According to ML-PBEsol, Y2Ru2Si2W (space group C2/m, monoclinic) has a shear modulus of 67 GPa.